Estimates, from a fitted model

# ML-estimated lattice constant c [Å]; ML-estimated melting temperature [kelvin]; ML-estimated volume per atom [Å³]
potassium bismuth antimonide K₆BiSb (P6₃/mmc, No. 194) is 11.96, 1033, 44
lanthanum zirconium germanide LaZrGe (P4/nmm, No. 129) is 9.22, 1958, 25
thulium dysprosium chromium germanide Tm₀.₉₆Dy₀.₀₄Cr₆Ge₆ (P6/mmm, No. 191) is 8.17, 1486, 14.6
Hf-Tm compound Hf₀.₉Tm₀.₁ (P6/mmm, No. 191) is 4.330, 2272, 23
praseodymium rhodium boride PrRh₂B₂ (P4/nmm, No. 129) is 9.55, 1912, 14.4
PtSeTe (P3̄m1, No. 164) is 6.75, 1308, 22
PbTi0.17Sn0.83O3 (P4mm) is 6.25, 1372, 13.8
Y-Rh-In compound Y₂₆Rh₈In₉ (P4/mbm, No. 127) is 6.91, 1317, 26